Formula; Method; Remark; Work per unit area to separate the interface into two free surfaces [J m-2]
Al(111) on ZrTe₂(0001); ML-r2SCAN+rVV10; this method failed a lab check; 0.55
MgGeP₂(001) on CuAl(101̄); ML-r2SCAN+rVV10; this method failed a lab check; 2.12
LaZn₅(0001) on GaSb(111)B, fit 2; ML-r2SCAN+rVV10; this method failed a lab check; 1.83
CaTiO₃(010) on Y₃Ge₅(011); ML-r2SCAN+rVV10; this method failed a lab check; 1.48
Na₃OCl(100) on Pb₂ZrTiO₆(110) [perovskite (100)]; ML-r2SCAN+rVV10; this method failed a lab check; 2.19
ZrN(100) on tetragonal BaTiO₃(110); ML-r2SCAN+rVV10; this method failed a lab check; 1.63
KBr(100) on Bi(0001); ML-r2SCAN+rVV10; this method failed a lab check; 0.26
V₃Sb(110) on Co₂FeGa(100); ML-r2SCAN+rVV10; this method failed a lab check; 5.96
SrF₂(110) on Ca₄As₂O(001); ML-r2SCAN+rVV10; this method failed a lab check; 0.78
rhombohedral InSe(0001) on Cu(100), fit 4; ML-r2SCAN+rVV10; this method failed a lab check; 0.92
SnS₂(0001) on MgPd(111); ML-r2SCAN+rVV10; this method failed a lab check; 1.63
Fddd BaAu2P4(011) on Pm-3n Nb3Au(111); ML-r2SCAN+rVV10; this method failed a lab check; 3.33
RuO₂(100) on ZrAl₃(001); ML-r2SCAN+rVV10; this method failed a lab check; 4.79
YCuS₂(100) on LaYO₃(100), fit 2; ML-r2SCAN+rVV10; this method failed a lab check; 1.31
ZrNi₃(101̄1) on ZnPtF₆(011̄2); ML-r2SCAN+rVV10; this method failed a lab check; 3.41
SnS₂(0001) on tetragonal PbTiO₃(100); ML-r2SCAN+rVV10; this method failed a lab check; 0.39
PtSi(100) on ThP(100); ML-r2SCAN+rVV10; this method failed a lab check; 2.31
IrO₂(110) on Pt(100); ML-r2SCAN+rVV10; this method failed a lab check; 2.52
MgF₂(110) on BaNiO₃(112̄0), fit 2; ML-r2SCAN+rVV10; this method failed a lab check; 1.05
cubic ZrO₂(110) on La₂Si₂O₇(100); ML-r2SCAN+rVV10; this method failed a lab check; 1.60
Pm-3m ScAl3(100) on P3121 Te(10-10); ML-r2SCAN+rVV10; this method failed a lab check; 1.57
GaSb(110) on TbMg(111); ML-r2SCAN+rVV10; this method failed a lab check; 2.31
I41md TaAs(001) on F-43m InP(110); ML-r2SCAN+rVV10; this method failed a lab check; 2.95
B₆As(101̄1) on Ta₂Se(001); ML-r2SCAN+rVV10; this method failed a lab check; 0.70